compound & symmetry & functional & result \\
\hline
Sr-Ca-Ag compound SrCaAg3 & Cmcm & ML-r2SCAN & interband ε2 at 3 eV 3.26 \\
Au-Co-Ga compound Au7CoGa2 & I4/mmm & ML-r2SCAN & interband ε2 at 1 eV 50.6 \\